Surrogate-model predictions

crystal & functional & remark & work of interfacial separation [J/m^2] \\
\hline
Im$\bar{3}$m tantalum(110)/Pm$\bar{3}$m Ba$_3$SnO(111) & ML-r2SCAN+rVV10 & - & 2.14 \\
Fm$\bar{3}$m rhodium(111)/Fm$\bar{3}$m cadmium oxide (100) & ML-r2SCAN+rVV10 & this method failed a lab check: work of separation & 1.75 \\
I4$_1$/a SrAu$_2$O$_4$(110)/Fm$\bar{3}$m potassium hydride (110) & ML-r2SCAN+rVV10 & - & 1.84 \\
Ima2 barium indate (100)/Ibam silicon diselenide (010) & ML-r2SCAN+rVV10 & - & 1.44 \\
Fm-3m Al(111) on Pmmn Cu3Ge(100) & ML-r2SCAN+rVV10 & - & 2.28 \\
Pbcn ditungsten carbide (111)/Pm$\bar{3}$m YZn(100) & ML-r2SCAN+rVV10 & - & 3.81 \\
Fm$\bar{3}$m magnesium selenide (100)/Fd$\bar{3}$m cobalt(II,III) oxide (100) & ML-r2SCAN+rVV10 & - & 1.89 \\
P6$_3$/mmc vanadium aluminum carbide (0001)/C2/m Hf$_2$Te(001) & ML-r2SCAN+rVV10 & - & 2.74 \\
Fm$\bar{3}$m gold(111)/Cmcm niobium monoboride (010) & ML-r2SCAN+rVV10 & - & 3.62 \\
Im$\bar{3}$m chromium(100)/Pm$\bar{3}$m LaPb$_3$(110) & ML-r2SCAN+rVV10 & - & 1.75 \\
Fm$\bar{3}$m hafnium nitride (100)/P4$_2$/mnm nickel fluoride (110) & ML-r2SCAN+rVV10 & this method failed a lab check: work of separation & 1.56 \\
P6$_3$/m Nb$_3$Se$_4$(10$\bar{1}$0)/Fm$\bar{3}$m Co$_2$FeAl(111) & ML-r2SCAN+rVV10 & - & 2.36 \\
R$\bar{3}$m Bi$_4$Se$_3$(0001)/P6/mmm NbAu$_2$(10$\bar{1}$1) & ML-r2SCAN+rVV10 & - & 1.21 \\
I$\bar{4}$ Zr$_3$Te(101)/R$\bar{3}$m PtCoO$_2$(01$\bar{1}$2) & ML-r2SCAN+rVV10 & - & 3.26 \\
P2$_1$/c BaO$_2$H$_2$(001)/Immm LiC(101) & ML-r2SCAN+rVV10 & - & 0.66 \\
P63/mmc PtSb(10-10) on Pm-3m CoAl(110) & ML-r2SCAN+rVV10 & - & 2.59 \\